ML estimates.

When SrAl4O7 (C2/c) is calculated with ML-r2SCAN and r2SCAN+rVV10, the low-frequency dielectric constant is 7.8.

When BaAm(PO4)2 (#15) is calculated with ML-r2SCAN+U and HSE06, the low-frequency dielectric constant is 11.4.

We ran ML-HSE06 on Ba3O(SO4)2 (#63) and found that its low-frequency dielectric constant is 10.7.

When FeP2SeO8 (#2) is calculated with ML-r2SCAN+U and HSE06, the low-frequency dielectric constant is 6.9.

We ran ML-r2SCAN+U and HSE06 on MgCuF4 (#65) and found that its low-frequency dielectric constant is 5.55.

We ran ML-r2SCAN and PBEsol+U on Mg15MnS16 (#229) and found that its low-frequency dielectric constant is 14.9.

We ran ML-r2SCAN+U and HSE06 on GdMnCu3B6O15 (#2) and found that its low-frequency dielectric constant is 9.0.

When ordered MgSe0.5S0.5 (#46) is calculated with ML-r2SCAN and r2SCAN+rVV10, the low-frequency dielectric constant is 6.45.

When Nb3As5O20 (P21) is calculated with ML-r2SCAN, the low-frequency dielectric constant is 10.3.

We ran ML-HSEsol on CaZn2Se3 (#9) and found that its low-frequency dielectric constant is 8.8.

When Mn2TiWO8 (#20) is calculated with ML-r2SCAN+U and HSE06, the low-frequency dielectric constant is 34.9.

We ran ML-r2SCAN+rVV10 and HSE06 on calcium diiodide (CaI2) (#14) and found that its low-frequency dielectric constant is 6.6.